Estimated by a model fitted to DFT

At the ML-estimated r²SCAN+rVV10 level, Pt (111) on a RuO2 (101) substrate (remark: this method has passed no lab check, and failed one on pairs that react) shows a work of separation of 1.9 J/m². At the ML-estimated r²SCAN+rVV10 level, TaTe2 (20-1) [C2/m]/MnPt (101) [P4/mmm] shows a work of separation of 1.2 J/m². At the ML-estimated r²SCAN+rVV10 level, Pt (001) on a V2C (111) substrate (remark: this method has passed no lab check, and failed one on pairs that react) shows a work of separation of 4.8 J/m². According to ML-estimated r²SCAN+rVV10, MoO2 (100) [P2_1/c]/K2Te (111) [Fm-3m] (remark: this method failed a lab check: work of separation) has a work of separation of 0.6 J/m². According to ML-estimated r²SCAN+rVV10, P4/mmm CoPt(100) on Pm-3m CoAl(100) has a work of separation of 4.6 J/m². At the ML-estimated r²SCAN+rVV10 level, CuTe (001) [Pmmn]/LaNbO4 (110) [C2/c] (remark: this method failed a lab check: work of separation) shows a work of separation of 0.4 J/m². According to ML-estimated r²SCAN+rVV10, GdNbO4 (010) [C2/c]/HfO2 (100) [P4_2/nmc] has a work of separation of 1.6 J/m². According to ML-estimated r²SCAN+rVV10, TaO2 (100) [P4_2/mnm]/V6C5 (0001) [P3_112] has a work of separation of 3.8 J/m². At the ML-estimated r²SCAN+rVV10 level, YSi2 (001) [I4_1/amd]/TaMoN (001) [P4/nmm] shows a work of separation of 1.4 J/m². According to ML-estimated r²SCAN+rVV10, SrZnF4 (001) [I4_1/a]/CaO2 (001) [I4/mmm] has a work of separation of 0.7 J/m². According to ML-estimated r²SCAN+rVV10, Fm-3m Co2MnSn(100) on P4/nmm Ta2Se(001) has a work of separation of 1.6 J/m². At the ML-estimated r²SCAN+rVV10 level, NbN (100) [Fm-3m]/Zn2SnO4 (001) [Imma] [spinel (100)] (remark: this method failed a lab check: work of separation) shows a work of separation of 2.5 J/m².